# Machine-learning estimates for known or invented materials (not first-principles results)

- amorphous Ti0.78P0.22O2.11: ML-r2SCAN with HSE06's shift (remark: a learned potential made the glass; this method failed a lab check) predicted Tauc band gap 4.11 eV
- B1 Ru1 Ta1 (space group Pmma): ML-r2SCAN ωp 3.61 eV
- Ba4 Ce1 O14 Tc1 Ti4 (space group C2/m): ML-r2SCAN+U shear modulus 93 GPa
- Cs1 Mn1 P2 S7 (space group C2): ML-r2SCAN+rVV10 predicted Eg 0.16 eV
- P41212 TeO2(101) on R-3m MoB2(01-12): ML-r2SCAN+rVV10 (remark: this method failed a lab check) ideal work of separation 2.20 J m-2
- amorphous BGaO3 on a GaN substrate: ML-r2SCAN with hybrid band edges (remark: a learned potential made the glass; this method failed a lab check) conduction band discontinuity (barrier for electrons) 2.07 eV
- monoclinic ScTaO4(010)/tetragonal MgF2(100) interface: ML-r2SCAN+rVV10 (remark: this method failed a lab check) ideal work of separation 0.94 J m-2
- a-SiO2/a-HfO2 interface with TaO_x interlayer: ML-r2SCAN (remark: a learned potential made the glass; this method failed a lab check; the HfO2 is largely crystalline) ΔVT -0.220 V